Estimated by a model fitted to DFT

## rhombohedral Sb(01-15) deposited on cubic BaF2(111)
surrogate r2SCAN+rVV10 results
remark: this method failed a lab check: work of separation
interfacial work of separation: 0.2 J/m²

## hexagonal MoC(10-10) deposited on orthorhombic ZrPtGe(001)
surrogate r2SCAN+rVV10 results
interfacial work of separation: 3.8 J/m²

## tetragonal FePt(100) deposited on trigonal GeO2(10-10)
surrogate r2SCAN+rVV10 results
remark: this method failed a lab check: work of separation
interfacial work of separation: 2.4 J/m²

## hexagonal Hf(0001) deposited on orthorhombic Hf3AlN(001)
surrogate r2SCAN+rVV10 results
interfacial work of separation: 4 J/m²

## orthorhombic Y3TaO7(010) deposited on orthorhombic AlGaN2(100) [wurtzite (11-20)]
surrogate r2SCAN+rVV10 results
interfacial work of separation: 1.6 J/m²

## trigonal Sb2Te(0001) deposited on cubic ScAl3(111)
surrogate r2SCAN+rVV10 results
interfacial work of separation: 0.9 J/m²

## hexagonal NbN(10-10) deposited on cubic CoAl(100)
surrogate r2SCAN+rVV10 results
interfacial work of separation: 4.6 J/m²

## cubic Laves phase NdPt2(110) deposited on double perovskite Ca3WO6(010)
surrogate r2SCAN+rVV10 results
remark: this method failed a lab check: work of separation
interfacial work of separation: 2 J/m²

## hexagonal Co(0001) deposited on cubic ZrRu(111)
surrogate r2SCAN+rVV10 results
interfacial work of separation: 3.9 J/m²

## P63/mmc Ru2B3(10-10) on Pm-3m SrMg(110)
surrogate r2SCAN+rVV10 results
interfacial work of separation: 2.6 J/m²

## Fd-3m NdPt2(100) on Fd-3m LiZn(111)
surrogate r2SCAN+rVV10 results
interfacial work of separation: 2.3 J/m²

## Ce(111)/brookite-structured TiO2(110) interface
surrogate r2SCAN+rVV10 results
remark: this method failed a lab check: a work of adhesion's change between two substrates
interfacial work of separation: 2.6 J/m²

## NaCl-type TbTe(100) deposited on ferroelectric orthorhombic ZrO2(100)
surrogate r2SCAN+rVV10 results
remark: this method failed a lab check: work of separation
interfacial work of separation: 1.1 J/m²

## MAX-phase Ti2GaN(0001) deposited on rhombohedral RbLuSe2(0001)
surrogate r2SCAN+rVV10 results
remark: this method failed a lab check: work of separation
interfacial work of separation: 0.3 J/m²

## cubic YPt3(110) deposited on hexagonal K3Sb(0001)
surrogate r2SCAN+rVV10 results
remark: this method failed a lab check: work of separation
interfacial work of separation: 1.5 J/m²

## hexagonal V2AlC(0001) deposited on hexagonal Hf3Al3C5(0001)
surrogate r2SCAN+rVV10 results
interfacial work of separation: 3.7 J/m²

## P-6m2 NbN(10-11) on I4/mmm NbGa3(001)
surrogate r2SCAN+rVV10 results
interfacial work of separation: 3.5 J/m²

## hexagonal Zr(10-11) deposited on monoclinic Pt6Si5(001)
surrogate r2SCAN+rVV10 results
interfacial work of separation: 4.3 J/m²

## SiO2(110) [I-42d] deposited on monazite-type LaVO4(001)
surrogate r2SCAN+rVV10 results
interfacial work of separation: 2 J/m²

## La(001)/BaO-ended BaZrO3(001) interface
surrogate r2SCAN+rVV10 results
remark: this method failed a lab check: a work of adhesion's change between two substrates
interfacial work of separation: 1.1 J/m²

## hexagonal Ti(10-10) deposited on tetragonal MnIr(101)
surrogate r2SCAN+rVV10 results
interfacial work of separation: 4.7 J/m²

## bcc Nb(110) deposited on trigonal Tm2O2S(0001)
surrogate r2SCAN+rVV10 results
remark: this method failed a lab check: work of separation
interfacial work of separation: 2.3 J/m²

## orthorhombic IrGe(011) deposited on rutile CoF2(101)
surrogate r2SCAN+rVV10 results
remark: this method failed a lab check: work of separation
interfacial work of separation: 0.8 J/m²

## loellingite FeAs2(010) deposited on tetragonal CuBSe2(101)
surrogate r2SCAN+rVV10 results
interfacial work of separation: 0.7 J/m²

## cubic FeCo(110) deposited on hexagonal Sr(10-11)
surrogate r2SCAN+rVV10 results
interfacial work of separation: 2.2 J/m²

## orthorhombic SiSe2(010) deposited on tetragonal AgIn5Se8(001)
surrogate r2SCAN+rVV10 results
interfacial work of separation: 0.3 J/m²

## P63/mmc Hf(10-11) on R-3m NiBr2(0001)
surrogate r2SCAN+rVV10 results
remark: this method failed a lab check: work of separation
interfacial work of separation: 0.6 J/m²

## P213 CoSi(100) on Fm-3m LaTe(100)
surrogate r2SCAN+rVV10 results
interfacial work of separation: 2.2 J/m²

## fcc Cu(110) deposited on trigonal GaPO4(10-12)
surrogate r2SCAN+rVV10 results
remark: this method failed a lab check: work of separation
interfacial work of separation: 1.5 J/m²

## rhombohedral RbLaO2(10-14) deposited on rutile CoF2(100)
surrogate r2SCAN+rVV10 results
interfacial work of separation: 0.6 J/m²

## cubic V3Sb(110) deposited on orthorhombic In4Se3(010)
surrogate r2SCAN+rVV10 results
remark: this method failed a lab check: work of separation
interfacial work of separation: 2.3 J/m²

## orthorhombic TlF(100) deposited on perovskite GdScO3(110)
surrogate r2SCAN+rVV10 results
interfacial work of separation: 0.9 J/m²